Machine-learning estimates, not calculations

1. W(110) (Im-3m)/TaN(10-10) (P-6m2) stack: ML-predicted r²SCAN+rVV10 ideal work of separation (W_sep) 3.5 J m-2
2. triclinic Bi4O7(010)/rhombohedral KTbS2(0001) stack: ML-predicted r²SCAN+rVV10 ideal work of separation (W_sep) 1 J m-2
3. hexagonal TaSi2(10-10)/hexagonal ZrB2(0001) stack: ML-predicted r²SCAN+rVV10 ideal work of separation (W_sep) 4.3 J m-2
4. tetragonal NbP(001)/cubic Cs(100) stack: ML-predicted r²SCAN+rVV10 ideal work of separation (W_sep) 0.8 J m-2